The numbers that follow are not calculations or measurements: all are machine-learned estimates of what the specified method would give. Some random noise has been added.

ML-DFT-r2SCAN predicts the segregation energy (minimum dopant energy over interface sites minus its energy within the semiconductor) for Mg substituting for Si at the ScRh/Si(100) interface (remark: an idealized interface) to be -2.41 eV.
Entry for interstitial Cr placed at the HfIr3 (relaxed from COD 1522740)-on-Si(100) interface (remark: an idealized interface): ML-DFT-r2SCAN segregation energy (energy change on moving the dopant from inside the semiconductor to its most stable interface site) = -0.8 eV.
Within the ML-DFT-r2SCAN approximation, the solute segregation energy (energy with the dopant at its preferred interface site less that with it in the semiconductor) for Sb at a site normally held by Si at an interface site in the a-Ga0.9Al0.1O1.5/Si(100) stack (remark: an idealized interface; a learned potential made the glass) takes the value -0.45 eV.
ML-DFT-r2SCAN segregation energy (minimum dopant energy over interface sites minus its energy within the semiconductor) for a single C interstitial at the boundary between SiGe(100) and a film of a-Ti0.8B0.2O1.63N0.18 (remark: an idealized interface; a learned potential made the glass): about -0.88 eV.
The ML-DFT-r2SCAN functional places the segregation energy (best interface site versus semiconductor bulk, negative values favour pile-up) for substitutional C on the Si site at the junction of Sr5Ge3 (relaxed from COD 8101451) and Si(110) (remark: an idealized interface) at about -1.1 eV.
Property: interface segregation energy; system: an interface between Ni3Sn4 (relaxed from COD 2106093) and Si(100) containing an extra B atom between lattice sites (remark: an idealized interface); ML-DFT-r2SCAN value: about -2.3 eV.
Based on ML-DFT-r2SCAN, the segregation energy per dopant atom for one Nb atom in an interstitial position at the interface of VGe2 (CrSi2 type) on Si(110) (remark: an idealized interface) is estimated at about -2.9 eV.
The ML-DFT-r2SCAN number for the solute segregation energy (energy with the dopant at its preferred interface site less that with it in the semiconductor) of a single B atom replacing Si at the a-Y2O3/Si(100) interface (remark: an idealized interface; a learned potential made the glass) is about -0.6 eV.
The ML-DFT-r2SCAN dopant segregation energy (positive if the dopant prefers the semiconductor interior to every interface site) for the Ru_i defect at the interface of IrGa on Si(111) (remark: an idealized interface) is -1.9 eV.
Note on Ge on the Si sublattice in the interfacial region of LaIr5/Si(111) (remark: an idealized interface): segregation energy (minimum dopant energy over interface sites minus its energy within the semiconductor) with ML-DFT-r2SCAN is 0.0 eV.
As for the N interstitial at the interface that Si(110) forms with HfRh3 (remark: an idealized interface), the interfacial segregation energy with ML-DFT-r2SCAN comes out at about -1.5 eV.
The segregation energy (final minus initial energy as the dopant leaves the semiconductor interior for the best interface site) for Cr on SiGe(110) with Ta at an interstitial site at the interface (remark: an idealized interface), according to ML-DFT-r2SCAN, is -2.55 eV.
With ML-DFT-r2SCAN, the interfacial segregation energy (energy at the preferred interface site, taking the semiconductor interior as zero) for the Ni interstitial at an interface site in the ScGa2 (relaxed from COD 1523235)/Si(100) stack (remark: an idealized interface) is -1.67 eV.
ML-DFT-r2SCAN predicts the interface segregation energy (referenced to the dopant inside the semiconductor, negative if the best interface site attracts it) for the a-La2O3/Si(100) heterointerface hosting In at a site normally held by Si (remark: an idealized interface; a learned potential made the glass) to be about -0.5 eV.
